Surrogate-model predictions for materials that may not exist (not simulated directly):

| Compound | Space group | Method | Remark | Result |
|---|---|---|---|---|
| NaSn(C2O4)F·H2O | P-1 | ML-r²SCAN+rVV10 | - | B0 24.1 GPa |
| amorphous Zr54Si46 oxynitride with 49% N | - | ML-r2SCAN meta-GGA | a learned potential made the glass | DC dielectric constant 17.7 |
| non-crystalline Zn25.7Hf8.1P6.9O59.3 | - | ML-r²SCAN+rVV10 | a learned potential made the glass | ΔE_form -2.35 eV atom⁻¹ |
| Ba8Li8AsP7 | R3m | ML-r2SCAN meta-GGA | - | ε∞ 7.49 |
| KSr12ZnPt4 | P-4 | ML-r²SCAN+rVV10 | - | E_f -0.44 eV atom⁻¹ |
| Ni5Al2O8 | Immm | ML-r²SCAN+U and HSE06 | - | ε∞ 4.07 |
| RbLaTiO4 | Pm | ML-HSE06 hybrid DFT | - | ε∞ 3.93 |
| non-crystalline Al28.5Sr9.5Ti3.3O58.8 | - | ML-r2SCAN meta-GGA | a learned potential made the glass | energy of formation per atom -3.19 eV atom⁻¹ |
| LaSbO4 (100) surface | P2_1/c | ML-r2SCAN meta-GGA | - | E_vac − E_VBM 5.95 eV |
| CuZn (110)/BaO (110) | - | ML-r²SCAN+rVV10 with HSE06 band edges | - | electron Schottky barrier 0.77 eV |
| SrHf0.5Ge0.5O3–LaScO3 heterointerface, pseudomorphic on LaInO3(001) | - | an ML model of a dielectric-dependent hybrid with spin–orbit coupling | this method failed a lab check | hole barrier from SrHf0.5Ge0.5O3 into LaScO3 -0.37 eV |
| amorphous Cu59Al41 oxynitride with 6% N | - | ML-r²SCAN+rVV10 | a learned potential made the glass | modulus of elasticity 102 GPa |
| Lu2SeS2 | Immm | ML-r²SCAN+rVV10 | - | mean κ_lat at 300 K with no phonon–isotope scattering (r2SCAN phonon BTE) 7.7 W m-1 K-1 |
| Pm-3m YAg(110) on F-43m BAs(110) | - | ML-r²SCAN+rVV10 with HSE06 band edges | this method failed a lab check | electron Schottky barrier 1.35 eV |
| Zn3Co2Ni3W6O26 | I4mm | ML-r²SCAN+U | - | B0 153 GPa |
| Sr3Al3In6As3P8 | P4/nmm | ML-r²SCAN+rVV10 | - | predicted band gap 0.76 eV |